formula  symmetry  system  method  remark  result
CoTiSe₃ in bilayer form  -  -  ML-r2SCAN+rVV10  this method failed a lab check  work of separation 0.36 J m⁻²
zirconium niobium nitride Zr₂Nb₁₂N  P4mm  -  ML-r2SCAN  -  plasma energy ħω_p 5.2 eV
thallium iron fluoride TlFeF₄  P2₁/m  -  ML-HSE06  -  electronic contribution to the dielectric constant 2.9
calcium gold silicide CaAu₃Si  P4/nmm  -  ML-r2SCAN  -  predicted energy gap 0.0 eV
AlGe2P  R3m  (10-17) surface  ML-r2SCAN  -  specific surface energy 1.1 J m⁻²
junction between AlAs₀.₅P₀.₅ and AlAs₀.₈₁₂₅Sb₀.₁₈₇₅ on GaAs(001)  -  -  ML-HSE06 with spin–orbit coupling  this method failed a lab check  VBO (AlAs₀.₅P₀.₅ relative to AlAs₀.₈₁₂₅Sb₀.₁₈₇₅) -0.6 eV
amorphous SiO2/HfO2 with an oxide layer of 50% Eu and 50% Sr  -  -  ML-r2SCAN  a learned potential made the glass; this method failed a lab check; the HfO2 is largely crystalline  ΔVT -0.84 V
a-Si₀.₅₆B₀.₄₄O₁.₆₅N₀.₀₈₇  -  -  ML-r2SCAN+rVV10  a learned potential made the glass  modulus of elasticity in tension 48 GPa
Mn₂CuNiSnPd₂Pt₅  F-43m  -  ML-r2SCAN  -  E_f -0.4 eV per atom
barium gallium titanium telluride Ba₂GaTiTe₅  Cmc2₁  -  ML-r2SCAN+rVV10  without LO-TO splitting  highest Γ-point phonon frequency 250 cm⁻¹
rubidium lithium telluride RbLiTe₄  P2₁2₁2₁  neutral vacant lithium site (Va_Li), Li-rich  ML-r2SCAN  -  E_f 2.3 eV
Cr(110)/LaScO₃(010) (orthorhombic perovskite type) stack  -  -  ML-r2SCAN+rVV10 with HSE06 band edges  -  barrier height ΦBn 2.2 eV
cadmium zinc selenide CdZn₃Se₄  P-43m  nitrogen replacing selenium (N_Se), in the growth that favours it most  ML-r2SCAN with HSE06 band edges  further charges may be stable  defect formation energy at mid-gap 2.1 eV
junction between Zn₀.₁₈₇₅Cd₀.₈₁₂₅Se and In₀.₆₈₇₅Al₀.₃₁₂₅As on InP(001)  -  -  ML-HSE06 with spin–orbit coupling  this method failed a lab check  VBO (Zn₀.₁₈₇₅Cd₀.₈₁₂₅Se relative to In₀.₆₈₇₅Al₀.₃₁₂₅As) -0.7 eV
intermetallic BaHg₁₁Zn  C2/m  -  ML-r2SCAN  -  plasma energy ħω_p 4.4 eV
C₂H₇FeO₈V  P2₁/c  -  ML-r2SCAN+U+rVV10  -  average electron effective mass 13 m0
a-Si₆₅N₁₇H₁₁O₇ (density 2.529 g/cm³)  -  -  ML-r2SCAN+rVV10  a learned potential made the glass  formation energy per atom -0.4 eV per atom
SrNp₂TlBr₈Cl  P2/c  at 300 K  ML-r2SCAN  -  lattice thermal conductivity κ_pure of isotopically pure material 0.4 W/m·K
francium erbium iodide Fr₃Er₂I₉  P6₃/mmc  -  ML-r2SCAN+rVV10  without LO-TO splitting  highest Γ-point phonon frequency 162 cm⁻¹
Sr3GeO5  Pnma  -  ML-r2SCAN+rVV10  -  predicted energy gap 3.7 eV
K₆CdGeSb₄  P2₁/m  -  ML-r2SCAN  -  E_f -0.5 eV per atom
BeTe(001)/Zr₅Si₃ interface  -  -  ML-r2SCAN  -  specific interfacial energy 0.6 J m⁻²
intermetallic Y₈CoIn₃  P6₃mc  -  ML-r2SCAN  -  plasma energy ħω_p 0.7 eV
Sc₄Bi₂Se₆O₃  P-3m1  (01-11) surface plane, from the bulk band edges  ML-r2SCAN  -  ionisation energy 5.1 eV